ML-DFT-r2SCAN predicts that amorphous (SiO₂)₀.₉₂₅(Al₂O₃)₀.₀₇₅ (remark: a learned potential made the glass) has a formation energy of -2.93 eV/atom.